According to ML-DFT (r2SCAN), a neutral missing germanium atom in Y4GeAsSe2 (Immm, no. 71) (Ge-rich conditions) has a formation energy of 3.3 eV.
At the ML-DFT (r2SCAN) level, a neutral missing oxygen atom in BaCa3Ti4O12 (I4mm, no. 107) (O-rich conditions) shows a formation energy of 5.1 eV.
At the ML-DFT (r2SCAN) level, a neutral missing oxygen atom in AuPO3 (Pmma, no. 51) (O-rich conditions) shows a formation energy of 3.2 eV.
According to ML-DFT (r2SCAN), a neutral missing oxygen atom in GaSb3O9 (C2/c, no. 15) (O-rich conditions) has a formation energy of 2.9 eV.
According to ML-DFT (r2SCAN), a neutral missing oxygen atom in NaSrTa2O6 (R-3, no. 148) (O-rich conditions) has a formation energy of 6.8 eV.
At the ML-DFT (r2SCAN) level, a neutral O vacancy in In2RuO6 (Pbcn) (O-rich) shows a formation energy of 1.6 eV.
According to ML-DFT (r2SCAN), a neutral missing molybdenum atom in Mo6AgC (R-3m, no. 166) (Mo-rich conditions) has a formation energy of 2.1 eV.
According to ML-DFT (r2SCAN), a neutral missing oxygen atom in NiPd3O6 (R3, no. 146) (O-rich conditions) has a formation energy of 2.0 eV.
According to ML-DFT (r2SCAN), a neutral missing magnesium atom in BaMg2RhGa (P4/mmm, no. 123) (Mg-rich conditions) has a formation energy of 1.8 eV.
At the ML-DFT (r2SCAN) level, a neutral missing sulfur atom in MgMn2S4 (Imma, no. 74) (S-rich conditions) shows a formation energy of 1.5 eV.
According to ML-DFT (r2SCAN), a neutral Si vacancy in Ru2Si (Pnma) (Si-rich) has a formation energy of 3.6 eV.
At the ML-r2SCAN+rVV10 level, a neutral O vacancy in LaAuO2 (P2/c) (O-rich) shows a formation energy of 3.6 eV.
According to ML-DFT (r2SCAN), a neutral missing oxygen atom in Ba2SrMgTa2O9 (P63/mmc, no. 194) (O-rich conditions) has a formation energy of 6.6 eV.
According to ML-DFT (r2SCAN), a neutral Ti vacancy in TiAs2O7 (P63/m) (Ti-rich) has a formation energy of 15.7 eV.
According to ML-DFT (r2SCAN), a neutral missing iron atom in Fe2Ni4H (Cmmm, no. 65) (Fe-rich conditions) has a formation energy of 1.5 eV.
At the ML-r2SCAN+U level, a neutral missing oxygen atom in Li9In21O40 (I-4, no. 82) (O-rich conditions) shows a formation energy of -0.1 eV.